ML-r2SCAN predicts that a solid solution of iridium in nickel at a temperature of 450 K has a GB segregation free energy of -0.22 eV.

ML-r2SCAN gives a solid solution of thallium in nickel at a temperature of 450 K a GB segregation free energy of -0.99 eV.

ML-r2SCAN predicts that a solid solution of gold in copper at a temperature of 850 K has a GB segregation free energy of -0.32 eV.

ML-r2SCAN gives a solid solution of thallium in aluminum at a temperature of 650 K a GB segregation free energy of -0.75 eV.

ML-r2SCAN predicts that Ru in Al at 700 K has a GB segregation free energy of -0.48 eV.

ML-r2SCAN gives a solid solution of manganese in tungsten at a temperature of 500 K a GB segregation free energy of -0.67 eV.

ML-r2SCAN predicts that a solid solution of phosphorus in titanium at a temperature of 850 K has a GB segregation free energy of -0.66 eV.

ML-r2SCAN gives Tl in Ag at 450 K a GB segregation free energy of -0.27 eV.

ML-r2SCAN gives Mn in Ir at 400 K a GB segregation free energy of -0.19 eV.

ML-r2SCAN predicts that a solid solution of beryllium in copper at a temperature of 750 K has a GB segregation free energy of -0.40 eV.

ML-r2SCAN predicts that a solid solution of cadmium in gold at a temperature of 450 K has a GB segregation free energy of -0.24 eV.

ML-r2SCAN gives Ca in Al at 850 K a GB segregation free energy of -1.06 eV.